Properties predicted by machine learning for materials that may not exist.

[ML-r2SCAN] Ca3LaB24 (Cmmm): modulus of rigidity = 116 GPa
[ML-r²SCAN+rVV10] WSi2N4 monolayer supported on 1T-TaS2: ideal work of separation (unrelaxed) = 0.3 J/m2
[ML-HSE06 + SOC] Ga0.5625In0.4375As/Zn0.1875Cd0.8125S0.6875Se0.3125 heterojunction, coherently strained to (001)-oriented InAs (remark: this method failed a lab check): conduction band offset E_c(Zn0.1875Cd0.8125S0.6875Se0.3125) − E_c(In0.4375Ga0.5625As) = 0.3 eV
[ML-r2SCAN] orthorhombic Ti6ScSn5 (Cmmm, orthorhombic): heat of formation = -0.4 eV/atom
[ML-r²SCAN+rVV10] a-Y0.37Si0.37Al0.26O0.293N0.928 (remark: a learned potential made the glass): E_form = -1.9 eV/atom
[ML-r²SCAN with HSE06's shift] a-Ge60Sb4Se24Si12 (remark: a learned potential made the glass; this method failed a lab check): predicted optical gap E_opt from Tauc extrapolation = 0.6 eV
[ML-r²SCAN+D4] LiHf3Te6 (P-3m1): modulus of rigidity = 22 GPa
[ML-r2SCAN] cubic HfMnZn2(111) slab (Fm-3m, cubic): surface energy = 1.8 J/m2
[ML-r²SCAN+rVV10 with HSE06 band edges] h-BN monolayer supported on Ru (10-10) (remark: this method failed a lab check): n-SBH = 2.4 eV
[ML-r²SCAN+rVV10] orthorhombic NaLiMgTe2 (Cmc21, orthorhombic): predicted band gap E_g = 2.8 eV
[ML-r2SCAN] tetragonal Mn2V8Ga4Fe (I4/mmm, tetragonal): plasma energy = 2.3 eV
[ML-r²SCAN+U] triclinic Fe2Cr2O5 (P-1, triclinic) (remark: without LO-TO splitting): top zone-centre optical mode = 636 1/cm
[ML-r²SCAN+rVV10 with HSE06 band edges] orthorhombic TaVO5 (101) on a rhombohedral PrAlO3 (01-12) substrate, coincidence cell 3 (remark: 4f levels left out): valence band offset E_v(TaVO5) − E_v(PrAlO3) = -1.4 eV
[ML-r²SCAN+rVV10 with HSE06 band edges] tetragonal AgInSe2 (110) on an orthorhombic SrN6 (011) substrate: valence band offset E_v(AgInSe2) − E_v(SrN6) = 1.8 eV
[ML-r2SCAN] monoclinic SrLa3As4(010) slab (P2/c, monoclinic): r²SCAN ΔE_ads(H) = -0.6 eV
[ML-r²SCAN+rVV10] a-Zn0.81W0.19O1.109N0.181 (remark: a learned potential made the glass): density ρ = 6.1 g/cc
[ML-r2SCAN] amorphous 66.7TeO2–28.7Ta2O5–4.7Sc2O3 (mol%) (remark: a learned potential made the glass): E_form = -2.2 eV/atom
[ML-HSE06+D3] trigonal Mg3CuO3(OH)F (P-3m1, trigonal): predicted band gap E_g = 3.2 eV
[ML-r²SCAN, quasi-harmonic to first order] monoclinic LaMgB5O10 (P21/c, monoclinic): r2SCAN-calculated average linear thermal expansivity at T = 300 K = 6 ppm/°C
[ML-HSE06] monoclinic Fr2Hf2(O2)F10 (C2/m, monoclinic): predicted band gap E_g = 5.8 eV
[ML-r2SCAN] cubic Sc2Pt2S7 (Fd-3m, cubic): effective mass of a hole (m*_h) = 1.0 m_e
[ML-r²SCAN+rVV10 with HSE06 band edges] tetragonal SnO2 (101) on a CaHfO3 (100) [Pm-3m] substrate: valence band offset E_v(SnO2) − E_v(CaHfO3) = -0.6 eV
[ML-HSE06] rhombohedral MgZrO3 (R3c, rhombohedral): ε_∞ = 3.8
[ML-r²SCAN+rVV10] rhombohedral Sc2SiS(10-17) slab (R-3m, rhombohedral): surface energy = 1.1 J/m2